Machine-learning estimates, not calculations

Formula  Functional  Remark  Result
orthorhombic YSi (010) covered by cubic LuPd (111)  estimated r²SCAN+rVV10  -  ideal work of separation (W<sub>sep</sub>) 2.31 J m⁻²
FeB-type ZrGe (001) covered by B2 YAg (110)  estimated r²SCAN+rVV10  -  ideal work of separation (W<sub>sep</sub>) 2.17 J m⁻²
HfO<sub>2</sub> (111) (baddeleyite structure) with a CuPd (110) overlayer  estimated r²SCAN+rVV10  this method failed a lab check: a work of adhesion's change between two substrates  separation work 1.21 J m⁻²
tetragonal ZnF<sub>2</sub> (110) covered by tetragonal YPO<sub>4</sub> (100)  estimated r²SCAN+rVV10  -  ideal work of separation (W<sub>sep</sub>) 1.31 J m⁻²
cubic SrTiO<sub>3</sub> (110) covered by cubic LaMg (110)  estimated r²SCAN+rVV10  this method failed a lab check: work of separation  ideal work of separation (W<sub>sep</sub>) 2.5 J m⁻²
orthorhombic Ru<sub>4</sub>Si<sub>3</sub> (001) covered by cubic NbC (100)  estimated r²SCAN+rVV10  -  ideal work of separation (W<sub>sep</sub>) 2.86 J m⁻²
hexagonal Ta<sub>2</sub>AlC (0001) covered by cubic ThN (111)  estimated r²SCAN+rVV10  -  ideal work of separation (W<sub>sep</sub>) 3.98 J m⁻²
orthorhombic OsP<sub>2</sub> (010) covered by cubic FeNi<sub>3</sub> (111)  estimated r²SCAN+rVV10  this method failed a lab check: work of separation  ideal work of separation (W<sub>sep</sub>) 3.79 J m⁻²
KCl (110) (rock salt structure) with a Ni (111) overlayer  estimated r²SCAN+rVV10  this method failed a lab check: a work of adhesion's change between two substrates  separation work 0.57 J m⁻²
δ-NbN (100) covered by cubic HoTl (110)  estimated r²SCAN+rVV10  -  ideal work of separation (W<sub>sep</sub>) 2.01 J m⁻²
β-TeO<sub>3</sub> (01-12) covered by tetragonal PtS (112)  estimated r²SCAN+rVV10  -  ideal work of separation (W<sub>sep</sub>) 1.87 J m⁻²
Pm-3n Mo3Ge(100) on Fm-3m AgCl(100)  estimated r²SCAN+rVV10  this method failed a lab check: work of separation  ideal work of separation (W<sub>sep</sub>) 1.99 J m⁻²
rhombohedral Ba<sub>2</sub>BiSbO<sub>6</sub> (11-20) covered by cubic TiCoSb (110)  estimated r²SCAN+rVV10  -  ideal work of separation (W<sub>sep</sub>) 2.12 J m⁻²
I4/mmm MoSi2(001) on P63/mmc MnTe(10-10)  estimated r²SCAN+rVV10  this method failed a lab check: work of separation  ideal work of separation (W<sub>sep</sub>) 0.94 J m⁻²
tetragonal CoSn<sub>2</sub> (110) covered by CsCl-type ThTe (100)  estimated r²SCAN+rVV10  -  ideal work of separation (W<sub>sep</sub>) 3.31 J m⁻²
Ama2 Sr2GeSe4(010) on Pnma GeS(001)  estimated r²SCAN+rVV10  -  ideal work of separation (W<sub>sep</sub>) 0.52 J m⁻²
orthorhombic RuB<sub>2</sub> (110) covered by orthorhombic Pd<sub>7</sub>Se<sub>4</sub> (110)  estimated r²SCAN+rVV10  -  ideal work of separation (W<sub>sep</sub>) 2.69 J m⁻²
tetragonal Ta<sub>2</sub>B (001) covered by rhombohedral Y<sub>2</sub>C (10-14)  estimated r²SCAN+rVV10  -  ideal work of separation (W<sub>sep</sub>) 2.71 J m⁻²
fcc Pd (110) covered by hexagonal WC (11-20)  estimated r²SCAN+rVV10  -  ideal work of separation (W<sub>sep</sub>) 4.68 J m⁻²
HfSi<sub>2</sub> (111) (C49 structure) with a Co (0001) overlayer  estimated r²SCAN+rVV10  this method has passed no lab check, and failed one on pairs that react  separation work 3.77 J m⁻²
hexagonal Re (0001) covered by cubic V<sub>3</sub>Sb (100)  estimated r²SCAN+rVV10  -  ideal work of separation (W<sub>sep</sub>) 4.52 J m⁻²
monoclinic BaBiO<sub>3</sub> (10-1) covered by cubic LuPd (110)  estimated r²SCAN+rVV10  this method failed a lab check: work of separation  ideal work of separation (W<sub>sep</sub>) 3.69 J m⁻²
Cmcm CaSO4(100) on Cc Ga2Se3(010)  estimated r²SCAN+rVV10  -  ideal work of separation (W<sub>sep</sub>) 0.32 J m⁻²
monoclinic Nb<sub>2</sub>Se<sub>3</sub> (10-1) covered by hexagonal FeSn (10-10)  estimated r²SCAN+rVV10  -  ideal work of separation (W<sub>sep</sub>) 0.86 J m⁻²
tetragonal CuGaS<sub>2</sub> (110) covered by tetragonal Hf<sub>5</sub>Te<sub>4</sub> (110)  estimated r²SCAN+rVV10  this method failed a lab check: work of separation  ideal work of separation (W<sub>sep</sub>) 0.8 J m⁻²
cubic MnS (100) covered by orthorhombic LaScO<sub>3</sub> (100)  estimated r²SCAN+rVV10  -  ideal work of separation (W<sub>sep</sub>) 0.96 J m⁻²
Fd-3m LaRu2(111) on I4/mmm In(001)  estimated r²SCAN+rVV10  -  ideal work of separation (W<sub>sep</sub>) 2.34 J m⁻²
hexagonal TaS<sub>2</sub> (0001) covered by rhombohedral Pt<sub>2</sub>Te<sub>3</sub> (0001)  estimated r²SCAN+rVV10  -  ideal work of separation (W<sub>sep</sub>) 0.4 J m⁻²
MAX-phase Zr<sub>2</sub>InN (0001) covered by cubic ZrRu (100)  estimated r²SCAN+rVV10  -  ideal work of separation (W<sub>sep</sub>) 4.89 J m⁻²
Cmce Ga(100) on Fm-3m KF(100)  estimated r²SCAN+rVV10  this method failed a lab check: work of separation  ideal work of separation (W<sub>sep</sub>) 0.35 J m⁻²
cubic Laves phase PrPt<sub>2</sub> (100) covered by fluorite-type PtIn<sub>2</sub> (111)  estimated r²SCAN+rVV10  -  ideal work of separation (W<sub>sep</sub>) 2.39 J m⁻²
orthorhombic Bi<sub>2</sub>O<sub>2</sub>S (110) covered by orthorhombic CuSbS<sub>2</sub> (001)  estimated r²SCAN+rVV10  -  ideal work of separation (W<sub>sep</sub>) 0.54 J m⁻²